* solid solution of magnesium in copper at a temperature of 900 K: ML-r2SCAN meta-GGA free energy of segregation to grain boundaries -0.44 eV
* Ge in Ni at 750 K: ML-r2SCAN meta-GGA free energy of segregation to grain boundaries -0.37 eV
* N in Cu at 400 K: ML-r2SCAN meta-GGA free energy of segregation to grain boundaries -0.68 eV
* solid solution of hydrogen in copper at a temperature of 900 K: ML-r2SCAN meta-GGA free energy of segregation to grain boundaries -0.19 eV